Estimates from a network trained on simulations for possibly hypothetical materials (not calculations)

| Compound | Symmetry | Case | Functional | Remark | Result |
|---|---|---|---|---|---|
| Tl(0001) on MgSiN2(010) (β-NaFeO2 structure) | - | - | ML-r2SCAN+rVV10 with HSE06 band edges | - | Ec − EF at the interface 2.83 eV |
| amorphous Ni36P35W22B7 | - | - | ML-r²SCAN | a learned potential made the glass; the modulus is about 15% above a fully relaxed glass's | E-modulus 150 GPa |
| Sc-Hf-Zr compound Sc6HfZr2 | C2/m, No. 12 | - | ML-r²SCAN | - | E_form 0.06 eV/atom |
| La-Au-Zn compound La3Au3Zn | C2/m, No. 12 | (110) slab | ML-r²SCAN | - | work function Φ 2.94 eV |